Estimated by a model fitted to DFT

[surrogate r2SCAN+rVV10] RbYS₂(0001)/PrOI(001): interface separation energy = 0.15 J/m^2